Estimated by a model fitted to DFT

Fm-3m Ir(110) on Fdd2 TiP2S6(100)
functional: ML-estimated r²SCAN+rVV10
remark: this method failed a lab check: work of separation
ideal work of separation: 1.8 J m-2

Im-3m W(111) on P-3m1 Sm2O2S(0001)
functional: ML-estimated r²SCAN+rVV10
remark: this method failed a lab check: work of separation
ideal work of separation: 2.3 J m-2

Au (111) on top of LaScO3 (100)
functional: ML-estimated r²SCAN+rVV10
remark: this method failed a lab check: a work of adhesion's change between two substrates
ideal work of separation: 0.9 J m-2

P-3m1 PdTe2(0001) on Pbam Ru5Si3(010)
functional: ML-estimated r²SCAN+rVV10
ideal work of separation: 1.9 J m-2

DyH2 (110) [Fm-3m]/K2Se (111) [Fm-3m] junction
functional: ML-estimated r²SCAN+rVV10
remark: this method failed a lab check: work of separation
ideal work of separation: 0.4 J m-2

Sr (111) on top of rutile-structured SiO2 (110)
functional: ML-estimated r²SCAN+rVV10
remark: this method failed a lab check: a work of adhesion's change between two substrates
ideal work of separation: 1.2 J m-2

KO (110) [Cmce]/SrF2 (110) [Fm-3m] junction
functional: ML-estimated r²SCAN+rVV10
ideal work of separation: 0.5 J m-2

Fe (110) [Im-3m]/NiSi3P4 (102) [I-42m] junction
functional: ML-estimated r²SCAN+rVV10
remark: this method failed a lab check: work of separation
ideal work of separation: 3.5 J m-2